| crystal | symmetry | system | method | remark | result |
|---|---|---|---|---|---|
| Sr3Tl3Ge2TaO14 | P321 | neutral Ge vacancy, Ge-rich | ML-r2SCAN | - | defect formation energy 8.41 eV |
| Y4Lu6Si3Te15S6 | No. 71 | - | ML-r2SCAN | - | bulk modulus 35.3 GPa |
| HfO2–Co3Nb interface | - | - | ML-r2SCAN | a learned potential made the glass; this method failed a lab check | effective work function 4.08 eV |
| InGaS3 | Cmc21 | Mn on In's site | ML-r2SCAN+rVV10 with HSE06 band edges | further charges may be stable | transition level above valence band (0/-1) 1.25 eV |
| rhombohedral SrCN2(01-12)/SiO2(001) (P41212) heterointerface | - | - | ML-r2SCAN+rVV10 with HSE06 band edges | - | valence offset (film less substrate) 2.90 eV |
| Co(0001) on a rutile-structured ZnF2(100) substrate | - | - | ML-r2SCAN+rVV10 with HSE06 band edges | - | electron barrier 1.90 eV |
| Pbca PdSe2(001) on Pnma Sn2S3(001) | - | - | ML-r2SCAN+rVV10 with HSE06 band edges | - | valence offset (film less substrate) 0.48 eV |
| MoTe2 | No. 194 | molybdenum-site manganese | ML-r2SCAN+rVV10 with HSE06 band edges | further charges may be stable | transition level above valence band (0/-1) 0.82 eV |
| amorphous Al67Mg28Nb5 oxide | - | - | ML-r2SCAN with HSE06's shift | a learned potential made the glass; this method failed a lab check | predicted Tauc gap 4.80 eV |
| Ce3BeCrS7(10-10) slab | No. 173 | - | ML-r2SCAN | - | ionization potential 4.19 eV |
| NbSbO5 | No. 2 | neutral oxygen vacancy defect, oxygen chemical potential at its upper limit | ML-r2SCAN | - | defect formation energy 2.88 eV |
| BeHgGe2O6 | No. 15 | - | ML-r2SCAN | - | mean lattice thermal conductivity with one isotope of each element at 300 K by the Boltzmann equation in r2SCAN 3.11 W/(m K) |
| C14H12MnNO3 | P-1 | - | ML-HSE06 | - | energy of formation -0.19 eV per atom |
| Ti10C9 | No. 15 | - | ML-r2SCAN | - | resistivity at 300 K 26.5 μΩ cm |
| ScSbS3 | No. 11 | - | ML-r2SCAN+rVV10 | - | mean lattice thermal conductivity with one isotope of each element at 300 K by the Boltzmann equation in r2SCAN 5.2 W/(m K) |
| NaCl-type InTe(100)/cementite-type Cr3C(001) stack | - | - | ML-r2SCAN+rVV10 | this method failed a lab check | work of separation 2.79 J/m² |
| HfTi2O6 | No. 70 | hafnium-site niobium | ML-HSE06 | further charges may be stable | transition level above valence band (+1/0) 3.65 eV |
| non-crystalline indium-arsenic-tellurium-sulfur (16 at.% In, 39 at.% As, 30 at.% Te and 15 at.% S) | - | - | ML-r2SCAN | a learned potential made the glass | static dielectric constant 21.1 |
| 1L-ZrNCl on an AuIn2(111) electrode | - | - | ML-r2SCAN+rVV10 with HSE06 band edges | this method failed a lab check | electron barrier 0.16 eV |
| AgAlTeS(010) slab | No. 9 | - | ML-r2SCAN+rVV10 | - | ionization potential 5.82 eV |
| WSc3 | No. 225 | pair of Sc_W and W_Sc antisite defects, charge: 0 | ML-r2SCAN | - | energy to exchange two nearby atoms 0.60 eV |
| KLiSr2(O2)F4 | No. 36 | - | ML-r2SCAN+rVV10 | - | predicted band gap 3.48 eV |
| tetragonal BaTiO3(100)/hexagonal MgTe(11-20) stack | - | - | ML-r2SCAN+rVV10 | this method failed a lab check | work of separation 0.81 J/m² |
| Pr6N3S4Br | No. 62 | nitrogen vacancy defect | ML-HSE06 | further charges may be stable; 4f levels left out | transition level above valence band (+1/0) 2.17 eV |
| Sc2Zn5Al | No. 38 | - | ML-r2SCAN | - | shear modulus 46.9 GPa |
| hexagonal Ta4AlC3(0001)/cubic Bi4Si3O12(110) contact | - | - | ML-r2SCAN+rVV10 with HSE06 band edges | this method failed a lab check | electron barrier 2.17 eV |
| Ba2SnO4 | No. 6 | - | ML-r2SCAN | - | hole mass 3.7 m_e |
| FeRh9Pt2 | No. 123 | - | ML-r2SCAN | - | resistivity at 300 K 17.0 μΩ cm |
| Y2Nb2VFe2O13 | No. 14 | native oxygen interstitial | ML-r2SCAN with HSE06 band edges | further charges may be stable | transition level above valence band (0/-1) 1.39 eV |
| RbSb5Se8(211) slab | No. 118 | - | ML-r2SCAN | - | ionization potential 5.08 eV |
| Ga4TiO8 | No. 12 | gallium-site silicon | ML-HSE06 | further charges may be stable | transition level above valence band (+1/0) 3.67 eV |
| PtGa2 on 3C-SiC(110) | - | - | ML-r2SCAN | - | interface energy 1.95 J/m² |